# Predictions of a model fitted to DFT

crystal, symmetry, system, functional, remark, result
ordered HfSb0.5As0.5, "P63/mmc, hexagonal", -, ML-r²SCAN, -, largest principal value of ω_p 2.7 eV
Ca4Sb2Se, I-42d, -, ML-r²SCAN+rVV10 and r²SCAN, -, longitudinal g_max 37 mV m/N
AlInCdS4, "I-4, tetragonal", 300 K, ML-r²SCAN, -, percentage of the inverse lifetime of heat-carrying phonons due to four-phonon collisions 11
ZrSc3S4, "P2/c, monoclinic", -, ML-r²SCAN, -, largest principal value of ω_p 5.3 eV
Pd3Ge, "P42/n, tetragonal", -, ML-r²SCAN, -, bulk resistivity times mean free path along the axis where the product is largest 33 ×10⁻¹⁶ Ω m²
Ti4V5Si2GeN, P63mc, -, ML-r²SCAN, -, magnetization 0.04 T
PbBa4Se5, "I4, tetragonal", -, ML-r²SCAN and r²SCAN+rVV10, -, ε_0 − ε_∞ 17
Nb2Mo2Au, C2/m, -, ML-r²SCAN, -, E_coh per atom 5.6 eV atom⁻¹
BiHf2Mo, Amm2, -, ML-r²SCAN, -, transverse acoustic velocity 2.0 km/s
Ir5Ni3Zr2La15, "Pbcn, orthorhombic", -, ML-r²SCAN, -, mass density 7.9 g/cc
Rh2FeTm, "Fm-3m, cubic", -, ML-r²SCAN, 4f moments left out, site magnetic moment (max.) 3.5 Bohr magnetons
AgLaCaTe2S, "Cmcm, orthorhombic", -, ML-r²SCAN+rVV10, -, band-gap shift per unit pressure -54 meV/GPa
Ir3Au2Ge, "R-3m, rhombohedral", -, ML-r²SCAN, -, Poisson's ratio 0.38
Mg2Si8Sb, "C2/m, monoclinic", -, ML-r²SCAN, -, CIELAB lightness L* 71
In5Pd2Hf4, "P2/m, monoclinic", -, ML-r²SCAN, -, intensity reflection coefficient at 550 nm 54 %
Nb2Ce5Sb2O, "R3m, rhombohedral", -, ML-r²SCAN, -, transverse acoustic velocity 2.2 km/s
LaPd2AsGe, P4/nmm, -, ML-r²SCAN, -, CIELAB lightness L* 72
NaSi2SbF11, "C2/m, monoclinic", -, ML-r²SCAN+U, -, electron density-of-states effective mass 9 m_0
S2IrPt, "R-3m, rhombohedral", -, ML-r²SCAN, -, bare intraband plasma frequency ħω_p 4.1 eV
Ni2Nd5Sb, "I4/mcm, tetragonal", -, ML-r²SCAN, -, intensity reflection coefficient at 650 nm 54 %
CdYS3, "P21/m, monoclinic", -, ML-r²SCAN+rVV10, -, Young's modulus (Y) 52 GPa
Bi3Mo4Te, "P63/mmc, hexagonal", -, ML-r²SCAN, -, total DOS at the Fermi energy calculated with SOC 0.53 per eV per atom
Ac2SiO4Se, "Pbcm, orthorhombic", -, ML-r²SCAN, -, highest lattice vibrational frequency 1002 1/cm
Sc4Nb4Ge2AuC3, Cmcm, -, ML-r²SCAN, -, imaginary part of the dielectric constant at a wavelength of 633 nm 17